Calculated results with some random noise added

Task: estimate the approximate HSE06 result for the Al–Mg complex (Al(Hf)–Mg(Hf)) in baddeleyite-type hafnia (remark: the host may rearrange around Al_Hf–Mg_Hf(0)).
Answer: binding energy ((Al(Hf)-Mg(Hf))[0] from Al(Hf)[0] + Mg(Hf)[0], positive = bound) 1.08 eV

Q: What does approximate HSE06 give for the C–N complex (C(O)–N(O)) in monoclinic gallium(III) oxide (remark: the host may rearrange around C_O(+2))?
A: The binding energy ((C(O)-N(O))[+] from C(O)[2+] + N(O)[-], positive = bound) is 2.35 eV.